These calculated values have been blurred a little, so none is exact.

The approximate r2SCAN with HSE06 band edges n-type Schottky barrier for TiCu on diamond(111) (remark: this method failed its lab check) is about 4.07 eV.
The value we adopt for the approximate HSE06+SOC valence band lineup (InAs0.4375P0.5625 measured from In0.6875Al0.3125As) of the InAsP (56.25% P)–InAlAs (68.75% In) heterointerface on InAs0.4375P0.5625(001) is -0.15 eV.
For the B-doped a-Zr0.50Si0.50/Si contact (sample 3, dopant on Si site 1 in plane 2, with 4 Si neighbors), the change in n-type Schottky barrier height expected from approximate r2SCAN (VASP, relaxed, k points: 4) is 0.46 eV.
When the Pm-3m CuAu3(111)/Pnna BiNbO4(010) interface (remark: this method failed a lab check: a barrier's change between two metals on one substrate) is treated with approximate r2SCAN+rVV10 with HSE06 band edges, the n-type Schottky barrier is about 2.38 eV.
In the case of Ca on Hf's site next to Si on Hf's site in monoclinic HfO2 (P21/c) (remark: the host may rearrange around Ca_Hf–Si_Hf(+1); a lower state of Ca_Hf–Si_Hf(+1) may be missing; the host may rearrange around Ca_Hf–Si_Hf(0)), the (0/+1) donor level above the valence band from approximate r2SCAN is 0.71 eV.
The approximate r2SCAN functional places the 3D migration energy barrier Em for interstitial Ag (Ag_{i}) diffusion in tetragonal strontium titanate (I4/mcm, +2 charge state, unpaired electrons: 1) at 2.2 eV.
This section concerns the Mo Σ11(332) grain boundary substitutionally co-doped with O (loose site) and S (tight site), whose segregation energy normalised per defect in approximate r2SCAN (VASP, on a learned potential's structure, cutoff ev: 450, grain ang: 14, mesh ang: 45, relaxed ang: 10, semicore: True) is -1.9 eV.
Here the pair binding energy (positive means attraction) for Fermi level at the conduction band minimum for F_{O}-Si_{La} in A-lanthanum oxide (remark: some electrons of F_O–Si_La(-5) may be the host's own; F_O–Si_La(-5) may not be converged; the host may rearrange around F_O–Si_La(-5)) is given by approximate HSE06 as 2.29 eV.
Q: What is the approximate HSE06 metastable (0/+1) donor level below the conduction band for F_{O}-V_{Ti} in anatase (titanium dioxide) (remark: the host may rearrange around F_O–v_Ti(+1); the host may rearrange around F_O–v_Ti(0))? A: about 1.3 eV.
Approximate PBE0 pair binding energy (positive means attraction) for Ti_{Hf}^{+1} + Li_{i}^{+1} -> (Ti_{Hf}–Li_{i})^{+2} for Ti_{Hf}-Li_{i} in m-hafnium oxide: about -0.03 eV.
Going by approximate HSE06, the metastable (-2/-1) double acceptor level below the conduction band for Ga_{Hf}-Mg_{Hf} in ordered Hf0.5Zr0.5O2 (Pc, ordered arrangement of the alloy atoms) (remark: the host may rearrange around Ga_Hf–Mg_Hf(-1)) should be 3.69 eV.
The approximate r2SCAN+rVV10 with HSE06 band edges result for the valence band lineup (ZnAl2Se4 measured from GaP) of I-4 ZnAl2Se4(100) on a F-43m GaP(100) substrate is -1.58 eV.
Based on approximate r2SCAN+rVV10 with HSE06 band edges, the conduction band lineup (BaCu2O2 measured from GaN) for I41/amd BaCu2O2(100) on a P63mc GaN(11-20) substrate is estimated at -0.74 eV.
Next is Ge migration by the vacancy mechanism in In2O3 (Ia-3, bixbyite, on In's site, paired with a vacancy of In, charge -2), where approximate HSE06 puts the highest saddle-point energy for solute jumps at 2.4 eV.
